Predictions of a model fitted to DFT for real and hypothetical materials

Formula & Theory & Electron barrier [eV] \\
\hline
ThO$_{2}$(111) covered by Re(0001) & ML-r2SCAN+rVV10 with HSE06 band edges & 2.26 \\
KCl(001) covered by V(110) & ML-r2SCAN+rVV10 with HSE06 band edges & 1.43 \\
Al$_{2}$SiO$_{5}$(001) covered by Nb(110) & ML-r2SCAN+rVV10 with HSE06 band edges & 2.96 \\
Ba(110) on Cu2O(111) (cuprite structure) & ML-r2SCAN+rVV10 with HSE06 band edges & 0.52 \\
β-gallia-structured Al$_{2}$O$_{3}$(100) covered by Na(110) & ML-r2SCAN+rVV10 with HSE06 band edges & 1.17 \\
BaO(001) covered by Au(001) & ML-r2SCAN+rVV10 with HSE06 band edges & 2.30 \\
CaMoO$_{4}$(001) covered by CuPd(110) & ML-r2SCAN+rVV10 with HSE06 band edges & 0.84 \\
CaZrO$_{3}$(001) covered by NiAl(110) & ML-r2SCAN+rVV10 with HSE06 band edges & 1.70 \\
Pd(111) on CaO(110) (rock salt structure) & ML-r2SCAN+rVV10 with HSE06 band edges & 2.76 \\
LaInO$_{3}$(100) covered by Ba(110) & ML-r2SCAN+rVV10 with HSE06 band edges & 0.61 \\
YOF(0001) covered by In(101) & ML-r2SCAN+rVV10 with HSE06 band edges & 2.67 \\
BiOCl(001) covered by Cr(110) & ML-r2SCAN+rVV10 with HSE06 band edges & -0.05 \\
Y$_{2}$Si$_{2}$O$_{7}$(111) covered by Os(0001) & ML-r2SCAN+rVV10 with HSE06 band edges & 2.67 \\
Sb$_{2}$O$_{3}$(100) covered by Re(0001) & ML-r2SCAN+rVV10 with HSE06 band edges & 1.18 \\
BeO(10$\bar{1}$0) covered by Ga(010) & ML-r2SCAN+rVV10 with HSE06 band edges & 5.27 \\
MgF$_{2}$(101) covered by Sn(100) & ML-r2SCAN+rVV10 with HSE06 band edges & 3.08 \\